Predictions of a model fitted to DFT for real and hypothetical materials:

NaCl(100) [Fm-3m] deposited on ZnTe(110) [F-43m], fit 2 by ML-r2SCAN+rVV10 (remark: this method failed a lab check) => work of separation W_sep 0.1 J/m2
Pb(111) in contact with WB(112) (α-MoB structure) by ML-r2SCAN+rVV10 (remark: this method failed a lab check) => work of separation W_sep 1.5 J/m2
PdIn2Sn2 (space group I41/amd) by ML-r²SCAN => formation energy -0.2 eV per atom
amorphous Hf79Sb18B3 oxynitride with 42% N by ML-r2SCAN+rVV10 (remark: a learned potential made the glass) => Young's modulus 144 GPa
Zr4PdAg (space group I422) by ML-r²SCAN => estimated bandgap 0.0 eV
amorphous Ge19As12Te69 by ML-r2SCAN+D3 (remark: a learned potential made the glass) => estimated electronic band gap ignoring tail states 1.0 eV
Rb2GeBr2Cl4 (space group I4/mmm), (112) surface by ML-r2SCAN+rVV10 => surface energy 0.2 J/m2
ScSe(100) [Fm-3m]/AlSb(110) [F-43m] stack by ML-r2SCAN+rVV10 with HSE06 band edges (remark: this method failed a lab check) => n-type Schottky barrier 1.0 eV